Learned estimates of DFT results for materials that may not exist

formula & space group & functional & result \\
\hline
AuPt5Zr6 & Immm, No. 71 & ML-r2SCAN meta-GGA & E_coh per atom 6.47 eV/atom \\
SrMo2As10PtO20 & Cmce, No. 64 & ML-r²SCAN+U & phonon zero-point energy EZP 63.2 meV per atom \\